| formula | space group | system | theory | remark | result |
|---|---|---|---|---|---|
| KSr2P | R-3m | - | ML-DFT (r2SCAN) | - | E_f -0.71 eV per atom |
| In2SbTe4 | P4/nnc | - | ML-r2SCAN+rVV10 | - | conduction-band effective mass 0.40 m_0 |
| O14 P5 Sc1 | Pnma | interstitial O | ML-hybrid DFT (HSE06) | further charges may be stable | (0/1-) charge transition level above the VBM 2.82 eV |
| B2 S5 Sr2 | P1 | neutral vacancy on the S sublattice, μ_S at the S-rich limit | ML-r2SCAN+rVV10 | - | ΔEf 3.20 eV |
| ordered BeTe0.8S0.2 | I-4m2 | interstitial Li atom | ML-hybrid DFT (HSE06) | further charges may be stable | (1+/0) charge transition level above the VBM 2.53 eV |
| Ruddlesden–Popper Ba3Zr2O7 | - | substitutional Al on the Zr site | ML-r2SCAN with HSE06 band edges | further charges may be stable | (0/1-) charge transition level above the VBM 1.11 eV |
| P63/mcm Sc5Ge3(10-10) on Cmcm SnSe(010) | - | - | ML-r2SCAN+rVV10 with HSE06 band edges | this method failed a lab check | Schottky barrier to the conduction band -0.11 eV |
| Sc4 Se3 Sn1(0 0 1) | I4/mmm | - | ML-DFT (r2SCAN) | - | workfunction 3.37 eV |
| Pd(001) on MoB2(10−14) (rhombohedral MoB2 structure) | - | - | ML-r2SCAN+rVV10 | this method failed a lab check | work of separation (WoS) 4.07 J m⁻² |
| Fe2 O7 Si2(0 0 1) | P-1 | from the bulk band edges | ML-hybrid DFT (HSE06) | - | ionisation energy 8.61 eV |
| Ag5 Pd6 V1(11-20) | P-6 | - | ML-BEEF-vdW, on RPBE's structures | - | ΔE_ads of H* (DFT, BEEF-vdW) -0.26 eV |
| Y2HfZn6 | P6/mmm | neutral Zn vacancy, Zn-rich | ML-DFT (r2SCAN) | - | ΔEf 1.52 eV |